Machine-learning estimates for materials that may not exist:

Within ML-r²SCAN+rVV10 shifted to the HSE06 gap, C7H9InO6S (P-1, No. 2) is found to have an Abbe number (νd) of 27.2. SrTi4Zn3Sn2P2 (P4/mmm) was studied in ML-DFT-r2SCAN, where its imaginary part of the dielectric constant due to interband transitions at 1.25 eV equals 23.0. Cu2CoY3(VO4)6 (R3) was studied in ML-r²SCAN+U, where its splitting between the top valence band and the next same-spin band equals 0.011 eV. Within ML-r²SCAN+rVV10, Ba4YBr3 (Cmmm, No. 65) is found to have a wavelength at the reflectance minimum of 430 nm.